These calculated values have been blurred a little, so none is exact.

For a system consisting of YOBr/SnSe2 bilayer (remark: this method failed a lab check: barrier for holes), the approximate r2SCAN+rVV10 with HSE06 band edges valence band discontinuity ΔE_v (positive if higher in SnSe2) is 1.64 eV.
For HfSeS/MoTe2 bilayer (remark: this method failed a lab check: barrier for holes), approximate r2SCAN+rVV10 with HSE06 band edges gives the valence band discontinuity ΔE_v (positive if higher in MoTe2) as about 1.01 eV.
The short answer is that the approximate r2SCAN+rVV10 with HSE06 band edges valence band discontinuity ΔE_v (positive if higher in Cu2WS4) for BiTeI/Cu2WS4 bilayer (remark: this method failed a lab check: barrier for holes) is about -0.34 eV.
Turning to Mo0.75W0.25S2 on PtSe2 (remark: this method failed a lab check: barrier for holes), the approximate r2SCAN+rVV10 with HSE06 band edges valence band discontinuity ΔE_v (positive if higher in PtSe2) amounts to about 0.5 eV.
With exchange and correlation described by approximate r2SCAN+rVV10 with HSE06 band edges, the valence band discontinuity ΔE_v (positive if higher in SnS) for GaS/SnS bilayer (remark: this method failed a lab check: barrier for holes) is about 2.1 eV.
What does approximate r2SCAN+rVV10 with HSE06 band edges give for the valence band discontinuity ΔE_v (positive if higher in In2Se3-tet) of Bi2Te2Se/In2Se3-tet bilayer (remark: this method failed a lab check: barrier for holes)? 0.20 eV.
The entry for ZrNBr on WS2 (remark: this method failed a lab check: barrier for holes) records the approximate r2SCAN+rVV10 with HSE06 band edges valence band discontinuity ΔE_v (positive if higher in WS2) as 1.3 eV.
For the valence band discontinuity ΔE_v (positive if higher in WSeS) of BiTeBr on WSeS (remark: this method failed a lab check: barrier for holes), approximate r2SCAN+rVV10 with HSE06 band edges yields about 0.5 eV.
Within approximate r2SCAN+rVV10 with HSE06 band edges, the valence band discontinuity ΔE_v (positive if higher in PtO2) for Sb2Te3/PtO2 bilayer (remark: this method failed a lab check: barrier for holes) comes to about -2.54 eV.
